Estimates from a network trained on simulations (not calculations).

ML-r2SCAN meta-GGA run on monoclinic Ag6Au (space group C2/m) finished: solar absorptance of an opaque sample = 11.0 %
ML-DD-r2SCANH with spin-orbit coupling run on hexagonal Cd4ZnTe5 (space group P63mc) finished: lowest direct band-to-band transition energy minus band gap in DD-r2SCANH = 0.001 eV
ML-r2SCAN shifted to the HSE06 gap run on cubic LiBaLaTeO6 (space group F-43m) finished: direct absorption onset at α = 1 μm⁻¹ = 5.58 eV
ML-r2SCAN+rVV10 with HSE06 band edges run on dicobalt silicide (100) contact to magnesium oxide (100) (remark: this method failed a lab check) finished: hole Schottky barrier = 3.75 eV
ML-r2SCAN meta-GGA run on monoclinic Ca2Ru2Si3 (space group C2/m) finished: lowest principal unscreened plasma frequency = 2.29 eV
ML-r2SCAN meta-GGA run on monoclinic Sc2Zr3Al4 (space group P21/c) finished: light transmittance τv of a 10 nm layer = 32.2 %
ML-r2SCAN+rVV10 shifted to the HSE06 gap run on orthorhombic CuC2N3 (copper(I) dicyanamide) (space group Cmcm) finished: predicted excess of the optical onset over the energy gap = 0.209 eV
ML-HSE06 hybrid DFT run on Sr2YSbO6 (space group Fm-3m) finished: refractive index n = 1.88